Estimates, from a fitted model

Columns: ML-estimated bulk modulus [GPa]; ML-estimated volume per atom [Å³/atom]
InCO3 [R-3c]: 99, 11.68
ScW: 132, 18.96
ReRuNiSi: 272, 12.58
Sr3Tl: 19.3, 42.4
PtBr2: 18.6, 27.1
Zr0.94Ni2Sn2.06: 127, 17.32
Dy2NiGe: 82, 21.4
Ca2ZnPtO6: 157, 11.55
MnRh3N: 217, 12.40
ordered GeS0.8Se0.2 [No. 160]: 37.6, 21.2
Sr4SN3: 55, 22.1
BaSr2As1.97Sb0.03: 31.8, 35.2
Sr(HO)2: 31.8, 11.96
ZnGeSb2 [No. 122]: 57, 28.1
Be4Sn2S7(SH)2: 34.7, 18.42
SrTiV2O8: 68, 14.07
Ba0.22La0.78FeO2.833: 155, 12.68
Tb2Ru2O7: 197, 11.97
NaCaCu2F7: 56, 12.44
Ga2SnBr8: 12.3, 33.4
Al0.48Fe0.52O2H: 150, 8.32
Sr0.1Ca0.9Be2P2: 78, 16.31
Mg3As4O6F6 [No. 217]: 54, 13.65
CeScF3: 74, 15.87